Approximate values: calculated results with some random noise added.

Based on approximate r2SCAN+rVV10 with HSE06 band edges, the conduction-band offset (film minus the substrate) for the AgScSe<sub>2</sub>(10-14)/AgLaOS(103) heterojunction is estimated at about 0.20 eV.
The conduction-band offset (film minus the substrate) that approximate r2SCAN+rVV10 with HSE06 band edges assigns to the InGaP<sub>2</sub>(100) [zincblende (110)]/InGaO<sub>3</sub>(11-20) heterojunction is 1.18 eV.
As for the Ca<sub>2</sub>SiO<sub>4</sub>(100)/CuGaTe<sub>2</sub>(110) heterojunction, the conduction-band offset (film minus the substrate) with approximate r2SCAN+rVV10 with HSE06 band edges comes out at about 1.99 eV.
Question: For the Bi<sub>2</sub>MgO<sub>6</sub>(100)/cubic C(100) heterojunction, what is the conduction-band offset (film minus the substrate) in approximate r2SCAN+rVV10 with HSE06 band edges? Answer: about -4.97 eV.
Question: For F-43m SiC(111)B on Fm-3m Li2O(111), what is the conduction-band offset (film minus the substrate) in approximate r2SCAN+rVV10 with HSE06 band edges? Answer: -2.90 eV.
Question: For R3m BaTiO3(11-20) on Fm-3m CeO2(110), what is the conduction-band offset (film minus the substrate) in approximate r2SCAN+rVV10 with HSE06 band edges? Answer: 0.25 eV.
Going by approximate r2SCAN+rVV10 with HSE06 band edges, the conduction-band offset (film minus the substrate) for the HgCdTe<sub>2</sub>(100) [zincblende (110)]/rhombohedral BaTiO<sub>3</sub>(11-20) heterojunction should be about -0.52 eV.
Entry for the Te<sub>2</sub>O<sub>5</sub>(001)/InSe(0001) [P-6m2] heterojunction: approximate r2SCAN+rVV10 with HSE06 band edges conduction-band offset (film minus the substrate) = -0.70 eV.
Q: What is the approximate r2SCAN+rVV10 with HSE06 band edges conduction-band offset (film minus the substrate) for P63/mmc WSe2(0001) on I-42d CuBS2(110)? A: about -0.52 eV.
The approximate r2SCAN+rVV10 with HSE06 band edges functional places the conduction-band offset (film minus the substrate) for R-3 CrBr3(0001) on P42/nmc ZrO2(101) at -2.5 eV.
Property: conduction-band offset (film minus the substrate); system: the MoO<sub>3</sub>(100)/Ga<sub>2</sub>Te<sub>5</sub>(101) heterojunction; approximate r2SCAN+rVV10 with HSE06 band edges value: about -1.4 eV.
For a system consisting of the BaAgP(10-12)/ScNiSb(110) heterojunction, the approximate r2SCAN+rVV10 with HSE06 band edges conduction-band offset (film minus the substrate) is -0.40 eV.
Approximate r2SCAN+rVV10 with HSE06 band edges conduction-band offset (film minus the substrate) for the CsPbCl<sub>3</sub>(110)/La<sub>2</sub>Hf<sub>2</sub>O<sub>7</sub>(110) heterojunction: -2.2 eV.
Entry for the hexagonal GaN(10-10)/trigonal SiO<sub>2</sub>(10-10) heterojunction: approximate r2SCAN+rVV10 with HSE06 band edges conduction-band offset (film minus the substrate) = about -2.73 eV.
For the conduction-band offset (film minus the substrate) for the HfO<sub>2</sub>(010) [Pbca]/La<sub>2</sub>Si<sub>2</sub>O<sub>7</sub>(011) heterojunction, the approximate r2SCAN+rVV10 with HSE06 band edges value is -2.79 eV.
For reference, the approximate r2SCAN+rVV10 with HSE06 band edges conduction-band offset (film minus the substrate) for the cubic GaN(110)/SiGe(110) heterojunction is about -0.40 eV.
